Estimates, from a fitted model

Columns: ML-estimated thermal conductivity [W/mK]; ML-estimated highest Raman-active frequency [cm⁻¹]; ML-estimated rigidity modulus [GPa]; ML-estimated bulk modulus [GPa]; ML-estimated enthalpy of formation [eV per atom]
YHf2AgO6: 1.72, 773, 75, 158, -3.24
CeSbS2O: 0.91, 481, 29.6, 68, -1.90
LuSiNi: 16.4, 351, 70, 129, -0.86
Ta<sub>2</sub>Te<sub>3</sub>O<sub>14</sub>: 8.0, 939, 87, 104, -1.79
monoclinic Zr-Cd compound Zr<sub>2</sub>Cd<sub>3</sub> [P2<sub>1</sub>/m, #11]: 18.0, 201, 43.1, 88, -0.22
Co<sub>3</sub>GeTe<sub>2</sub>: 9.9, 306, 31.2, 64, -0.17
Li3Se: 14.6, 386, 24.3, 31.5, -1.17
NiSn(OH)6 [Pnnn]: 2.49, 3223, 36.8, 62, -1.26
barium tin arsenide (BaSnAs<sub>2</sub>): 1.67, 232, 21.0, 42.5, -0.71
barium lanthanum fluoride (Ba<sub>0.4</sub>La<sub>0.001</sub>F<sub>2.6</sub>): 1.10, 752, 8.3, 19.3, -1.66
Nb-Pd-Zn compound NbPdZn: 29.5, 244, 72, 180, -0.37
CdSi<sub>0.3</sub>Ge<sub>0.7</sub>N<sub>2</sub>Gd<sub>0.02</sub>O<sub>0.03</sub>: 7.6, 902, 74, 163, -0.33
AgCl0.3Br0.7: 0.67, 117, 8.4, 40.7, -0.55
AsPtSe: 10.6, 257, 47.1, 126, -0.44
KSe (dipotassium diselenide): 1.10, 248, 8.7, 18.3, -1.10
potassium cesium gallium phosphide (K<sub>2</sub>CsGaP<sub>2</sub>): 1.01, 347, 10.9, 21.5, -0.60
Co<sub>3</sub>Te<sub>4</sub>Cl: 5.6, 299, 26.3, 51, -0.34
calcium potassium sodium oxide (CaK<sub>1.85</sub>Na<sub>0.15</sub>O<sub>2</sub>): 2.43, 421, 24.6, 49.4, -2.11
nickel cobalt sulfide (Ni<sub>0.75</sub>Co<sub>0.25</sub>S<sub>2</sub>): 4.06, 456, 54, 89, -0.44
Sc0.09Al0.91N: 12.1, 812, 108, 193, -1.66
Y<sub>2</sub>O<sub>2.1</sub>S<sub>0.9</sub>: 9.2, 473, 69, 125, -3.73
spinel Co<sub>2</sub>ZnS<sub>4</sub>: 5.3, 393, 49.2, 107, -0.62
Tl<sub>2</sub>SiAgBr<sub>7</sub>: 0.206, 408, 6.6, 17.2, -0.86
cesium bismuth titanium oxide (CsBiTi<sub>2</sub>O<sub>6</sub>): 1.39, 825, 45.4, 75, -2.63
Ge<sub>0.15</sub>Sn<sub>0.85</sub>Bi<sub>6</sub>Se<sub>10</sub>: 0.67, 189, 19.9, 42.1, -0.33
magnesium bismuth oxide (MgBiO): 11.2, 485, 28.4, 60, -1.57
AsH<sub>4</sub>NO<sub>3</sub>: 1.34, 2690, 11.5, 21.7, -0.90
zirconium titanium cobalt antimonide (Zr<sub>0.8</sub>Ti<sub>0.2</sub>CoSb): 11.6, 270, 80, 133, -0.76
Cs6BeSn6C3F8: 0.92, 1123, 10.3, 21.8, -1.63
MgGeP<sub>2</sub> (magnesium germanium phosphide): 21.5, 404, 32.9, 71, -0.41
magnesium gallium sulfide (MgGaS<sub>2</sub>): 5.5, 408, 25.5, 41.8, -1.39
GdS10Sr4Y3: 1.23, 341, 32.1, 60, -2.39